Within ML-r2SCAN+rVV10 with HSE06 band edges, RuAl(110)/WSSe monolayer (Se side down) (remark: this method failed a lab check) is found to have an n-type Schottky barrier height of 1.00 eV.
Within ML-DFT (r2SCAN), TaY$_2$SbCl$_2$O$_7$ (P$\bar{1}$) is found to have a static k value of 17.8.
amorphous Si$_{0.72}$Sr$_{0.2}$Ti$_{0.08}$O$_{0.9}$N$_{0.6}$ was studied in ML-DFT (r2SCAN) (remark: a learned potential made the glass), where its estimated electronic band gap taking tail states into account equals 2.26 eV.
Within ML-r2SCAN+U+rVV10, Rb2NaCrBr6 (Fm-3m) is found to have a hole effective mass of 1.84 m_e.
Within ML-r2SCAN with HSE06's shift, amorphous Hf59Nb20Al11Ti10 oxide (remark: a learned potential made the glass; this method failed a lab check) is found to have an estimated Tauc gap of 4.28 eV.
Within ML-r2SCAN and r2SCAN+rVV10, In$_6$ZrAs$_2$Se$_5$S$_3$ (P$\bar{1}$) is found to have a static k value of 17.3.
Within ML-r2SCAN+D4, the (110) surface plane of Mn$_3$GeP$_4$ (Cm) is found to have a specific surface energy of 0.99 J/m².
Within ML-hybrid DFT (HSE06), K2Mo3O10 (P4/nmm) is found to have an estimated bandgap energy of 4.12 eV.
The Cl$_{\mathrm{O}}$ defect in thortveitite-type In$_2$Si$_2$O$_7$ was studied in ML-r2SCAN with HSE06 band edges (remark: further charges may be stable), where its acceptor ionization energy (-/0) equals 4.57 eV.
Within ML-DFT-PBEsol, Nb$_6$Cs$_2$Si$_8$B (P4/mmm) is found to have an electron-phonon resistivity at 300 K of 39.9 uOhm cm.
amorphous 75.8SiO$_2$-17.4La$_2$O$_3$-6.8P$_2$O$_5$ (mol%) was studied in ML-r2SCAN+rVV10 (remark: a learned potential made the glass), where its E$_{form}$ equals -3.15 eV atom⁻¹.
Zn$_2$Tl$_4$CaGe$_7$Br$_{12}$F$_{12}$ (Cc) was studied in ML-r2SCAN+rVV10, where its formation energy from the elements equals -1.65 eV atom⁻¹.
Sc$_3$SmTe$_2$ (Cmmm) was studied in ML-DFT (r2SCAN), where its bulk modulus equals 66 GPa.
SrSnO$_3$/KTaO$_3$ on a (001) PrScO$_3$ substrate was studied in an ML model of a dielectric-dependent hybrid + spin-orbit coupling (remark: this method failed a lab check), where its valence band lineup (SrSnO$_3$ measured from KTaO$_3$) equals -0.49 eV.
Within ML-DFT (r2SCAN), PrMg8Rh4 (I4/mmm) is found to have a formation energy from the elements of -0.42 eV atom⁻¹.
R-3m Ba3P2O8(0001) on Pnma GdAlO3(001) was studied in ML-r2SCAN+rVV10 (remark: this method failed a lab check), where its work of separation equals 0.78 J/m².